Calculated results with some random noise added

- m-hafnium(IV) oxide, Hf-site Sr neighboring the Cu interstitial (Sr_Hf–Cu_i): approximate DFT-HSE06 transition level below conduction band (+1/0) 4.83 eV
- theta-aluminum(III) oxide, Al-site Si neighboring Al-site Si (Si_Al–Si_Al): approximate DFT-HSE06 binding energy (positive if they attract) (between neutral defects) 1.23 eV